Machine-learning estimates, not calculations

With ML-r²SCAN+rVV10, we obtain for the Mo2N (001) (I41/amd)/Sc2O2S (0001) (P63/mmc) interface (remark: this method failed a lab check: work of separation) a separation work of 1.9 J/m^2. With ML-r²SCAN+rVV10, we obtain for the V (110)/rutile-type IrO2 (100) interface (remark: this method has passed no lab check, and failed one on pairs that react) an ideal work of separation (W_sep) of 5.95 J/m^2. With ML-r²SCAN+rVV10, we obtain for the AlB2 (10-12) (P6/mmm)/TiSi2 (001) (Cmcm) interface a separation work of 2.25 J/m^2. With ML-r²SCAN+rVV10, we obtain for the ZnAl2Te4 (100) (I-4)/Gd3BiO3 (100) (C2/m) interface a separation work of 0.46 J/m^2. Calculations on the NbSe2 (0001) (P63/mmc)/FePt (101) (P4/mmm) interface with ML-r²SCAN+rVV10 yield a separation work of 1.31 J/m^2. Calculations on the Ir (111)/CuAl2-type Ta2Si (101) interface with ML-r²SCAN+rVV10 (remark: this method has passed no lab check, and failed one on pairs that react) yield an ideal work of separation (W_sep) of 5.07 J/m^2. Calculations on the Rh (111) (Fm-3m)/NbGe2 (0001) (P6222) interface with ML-r²SCAN+rVV10 yield a separation work of 4.54 J/m^2. With ML-r²SCAN+rVV10, we obtain for the Re (0001)/CrB-type TaB (111) interface (remark: this method has passed no lab check, and failed one on pairs that react) an ideal work of separation (W_sep) of 5.12 J/m^2. Calculations on the MoO2 (100) (P42/mnm)/MoTe2 (001) (P21/m) interface with ML-r²SCAN+rVV10 yield a separation work of 0.31 J/m^2. With ML-r²SCAN+rVV10, we obtain for the TiTc (100) (Pm-3m)/AlF3 (01-12) (R-3c) interface (remark: this method failed a lab check: work of separation) a separation work of 0.73 J/m^2. Calculations on the NaMgF3 (010) (Pnma)/BaSnF6 (10-10) (R-3) interface with ML-r²SCAN+rVV10 yield a separation work of 0.6 J/m^2. Calculations on the HfN (100) (Fm-3m)/InNbO4 (010) (P2/c) interface with ML-r²SCAN+rVV10 (remark: this method failed a lab check: work of separation) yield a separation work of 2.58 J/m^2. With ML-r²SCAN+rVV10, we obtain for the ZrSiS (001) (P4/nmm)/Y2C (0001) (R-3m) interface a separation work of 2.24 J/m^2. With ML-r²SCAN+rVV10, we obtain for I41md NbAs(001) on R-3m ScAlCO(01-12) (remark: this method failed a lab check: work of separation) a separation work of 1.6 J/m^2. With ML-r²SCAN+rVV10, we obtain for the CuGaS2 (101) (I-42d)/Ga3PO7 (11-20) (R3m) interface a separation work of 0.98 J/m^2. With ML-r²SCAN+rVV10, we obtain for the ThSiO4 (100) (I41/amd)/PbF2 (111) (Fm-3m) interface a separation work of 1.13 J/m^2.